These calculated values have been blurred a little, so none is exact

Compound  Symmetry  System  Theory  Remark  Result
θ-aluminum(III) oxide  -  aluminum vacancy paired with a nitrogen-for-oxygen substitution (V_Al–N_O)  approximate DFT-HSE06  N_O–v_Al can rearrange into a lower defect  (0/2-) thermodynamic transition level above the valence band edge 2.71 eV
HfO2  Pca21  N on O's site  approximate DFT-HSE06  -  (0/-) thermodynamic transition level above the valence band edge 1.93 eV
hexagonal La2O3  P-3m1  vacancy of O next to interstitial H  approximate DFT-HSE06  the atom fills the vacancy  (+/2-) thermodynamic transition level above the valence band edge 4.68 eV
β-Ga2O3  C2/m  Al on Ga's site next to S on O's site  approximate DFT-HSE06  Al_Ga–S_O(+6) can rearrange into a lower defect; Al_Ga–S_O(+6) may not be converged; the host may rearrange around Al_Ga–S_O(+4); the host may rearrange around Al_Ga–S_O(+6)  (6+/4+) thermodynamic transition level above the valence band edge 0.34 eV
Cu2O  Pn-3m  Cl on O's site next to a vacancy of O  approximate DFT-HSE06  -  (+/0) thermodynamic transition level above the valence band edge 1.1 eV
gallium mononitride  -  native gallium interstitial paired with a scandium-for-gallium substitution (Gaᵢ–Sc_Ga)  approximate DFT-HSE06  Sc_Ga–Ga_i(+3) has rearranged away from the named sites; Sc_Ga–Ga_i(+1) has rearranged away from the named sites  (3+/+) thermodynamic transition level above the valence band edge 2.2 eV
magnesium monoxide  -  magnesium vacancy paired with a boron-for-magnesium substitution (V_Mg–B_Mg)  approximate DFT-HSE06  -  (0/-) thermodynamic transition level above the valence band edge 0.87 eV
CuAu-I ordered As₂GaIn  -  interstitial hydrogen atom paired with a silicon-for-gallium substitution (Hᵢ–Si_Ga), an ordered alloy  approximate DFT-HSE06  Si_Ga–H_i(+2) can rearrange into a lower defect  (2+/0) thermodynamic transition level above the valence band edge 0.8 eV
4H-carborundum  -  native carbon interstitial paired with a phosphorus-for-silicon substitution (Cᵢ–P_Si)  approximate DFT-HSE06  -  (3+/2+) thermodynamic transition level above the valence band edge 0.09 eV
indium gallium zinc oxide  P2/m  tin-for-gallium substitution paired with a lithium-for-zinc substitution (Sn_Ga–Li_Zn), an ordered alloy  approximate DFT-HSE06  -  (+/0) thermodynamic transition level above the valence band edge 0.35 eV
bixbyite In2O3  Ia-3  Hf on In's site next to interstitial O  approximate DFT-HSE06  -  (+/-) thermodynamic transition level above the valence band edge 1.71 eV
aluminium arsenide  -  aluminum vacancy (V_Al)  approximate DFT-HSE06  v_Al can rearrange into a lower defect  (0/-) thermodynamic transition level above the valence band edge 0.39 eV
hafnium zirconate  Pc  tantalum-for-hafnium substitution paired with an aluminum-for-hafnium substitution (Ta_Hf–Al_Hf), an ordered alloy  approximate DFT-HSE06  some electrons of Al_Hf–Ta_Hf(-4) may be the host's own; Al_Hf–Ta_Hf(-4) may not be converged  (2-/4-) thermodynamic transition level above the valence band edge 5.1 eV
wurtzite BeO  P63mc  vacancy of O next to interstitial H  approximate DFT-HSE06  the atom fills the vacancy  (3+/+) thermodynamic transition level above the valence band edge 1.57 eV
aluminium nitride  -  nitrogen vacancy (V_N)  approximate DFT-HSE06  -  (-/2-) thermodynamic transition level above the valence band edge 5.3 eV
ZnTe  F-43m  P on Te's site next to P on Te's site  approximate DFT-HSE06  -  (0/2-) thermodynamic transition level above the valence band edge 0.55 eV
boron nitride  F-43m  boron vacancy paired with a carbon-for-nitrogen substitution (V_B–C_N)  approximate DFT-HSE06  C_N–v_B(+1) can rearrange into a lower defect; C_N–v_B can rearrange into a lower defect  (+/0) thermodynamic transition level above the valence band edge 0.39 eV
zinc-blende InP  F-43m  Be on In's site next to Cd on In's site  approximate DFT-HSE06  the host may rearrange around Be_In–Cd_In(0)  (0/2-) thermodynamic transition level above the valence band edge 0.82 eV
2H-MoS2  P63/mmc  N on S's site next to Ti on Mo's site  approximate DFT-HSE06  N_S–Ti_Mo(-3) may not be converged; at or just beyond a band edge in HSE06  (2-/3-) thermodynamic transition level above the valence band edge 1.43 eV
gallium monophosphide  -  phosphorus vacancy paired with a zinc-for-gallium substitution (V_P–Zn_Ga)  approximate DFT-HSE06  -  (2+/0) thermodynamic transition level above the valence band edge 0.44 eV
ZrSiO4  I41/amd  Y on Zr's site next to Y on Zr's site  approximate DFT-HSE06  -  (0/-) thermodynamic transition level above the valence band edge 0.25 eV
β-trisilicon tetranitride  -  carbon-for-silicon substitution paired with an aluminum-for-silicon substitution (C_Si–Al_Si)  approximate DFT-HSE06  the host may rearrange around Al_Si–C_Si(+1)  (+/0) thermodynamic transition level above the valence band edge 0.31 eV
zinc-blende GaSb  F-43m  Si on Sb's site next to a vacancy of Ga  approximate DFT-HSE06  Si_Sb–v_Ga can rearrange into a lower defect  (2-/3-) thermodynamic transition level above the valence band edge 0.5 eV
rhombohedral perovskite lanthanum aluminium oxide  -  nitrogen-for-oxygen substitution (N_O)  approximate DFT-HSE06  -  (0/-) thermodynamic transition level above the valence band edge 1.81 eV